Calculated results with some random noise added

HfO2 (Pca21), N on O's site next to a vacancy of O / approximate hybrid DFT (HSE06) (remark: a level of N_O–v_O may be missing) / transition level (+3/+1) above E_v: 1.44 eV